Values estimated by a neural network for possibly hypothetical materials

With ML-r2SCAN, we obtain for WOs₂CaO₈ (P2/c) a modulus of rigidity of 57 GPa.
With ML-r2SCAN, we obtain for a dilute Sc solute in bcc calcium metal a solution enthalpy referenced to the pure solute element of 0.87 eV.
With ML-r2SCAN+rVV10, we obtain for Ge20H20I2TiN4O2 (P-1) a modulus of rigidity of 7.7 GPa.
Calculations on the cubic MgS(100)/zinc-blende ScP(110) heterojunction with ML-r2SCAN+rVV10 with HSE06 band edges yield a ΔE_v (MgS relative to ScP) of -1.10 eV.
With ML-r2SCAN+rVV10 with HSE06 band edges, we obtain for trigonal Sm₂O₂S(011̄1) contacted by monoclinic Pt₃Si(101̄) (remark: this method failed a lab check; 4f levels left out) an n-type SBH of 1.87 eV.
Calculations on the (0001) facet of Al₂Se₃ (aluminium selenide) (R3̄c) with ML-r2SCAN yield a VBM depth below vacuum of 6.67 eV.
With ML-r2SCAN with HSE06's shift, we obtain for amorphous Ni76Hf24 oxynitride with 26% N (remark: a learned potential made the glass; this method failed a lab check) an estimated Tauc-plot optical bandgap of 3.31 eV.
With ML-HSE06, we obtain for Rb2CoI4 (P21/m) an estimated bandgap energy of 3.45 eV.
With ML-r2SCAN with HSE06 band edges, we obtain for a ZrW₂/4H-SiC(0001) stack (remark: this method failed a lab check) an n-type SBH of 1.11 eV.
Calculations on amorphous Hf83Co17 oxynitride with 23% N with ML-r2SCAN+rVV10 (remark: a learned potential made the glass) yield a formation energy of -3.01 eV atom⁻¹.
With ML-r2SCAN+rVV10, we obtain for the (001) facet of LaSBr (lanthanum sulfobromide) (Pmmn) (from the bulk band edges) a VBM depth below vacuum of 7.12 eV.
Calculations on mercury-site lithium (LiHg) in Sn₂HgCaP₄ (Cmce) with ML-r2SCAN with HSE06 band edges (remark: further charges may be stable) yield a trap level E_t − E_v (-/0) of 0.02 eV.
Calculations on ThBa₂GeO₆ (P6₃/mmc) with ML-r2SCAN yield an effective mass of holes of 1.88 m0.
With ML-r2SCAN on a learned potential's paths, we obtain for interstitial germanium diffusion in Te₃Al₂Ge₄ (C2/m) (path: the easiest) a migration barrier E_m of 0.41 eV.
Calculations on the (001) facet of C₆H₆Br₃N (P2₁/m) (from the bulk band edges) with ML-r2SCAN+rVV10 yield a VBM depth below vacuum of 6.07 eV.
With ML-r2SCAN+rVV10, we obtain for Si₀.₈₅Na₀.₁₅O₁.₇₇₅ glass (remark: a learned potential made the glass) an elastic modulus (E) of 62 GPa.